Q: What does ML-r2SCAN+rVV10 with HSE06 band edges give for the Cu (111)/PbWO4 (001) interface?
A: The electron injection barrier is 1.38 eV.

Task: estimate the ML-r2SCAN+rVV10 with HSE06 band edges result for Re(0001) on BaO(001) (rock salt structure).
Answer: electron injection barrier 0.95 eV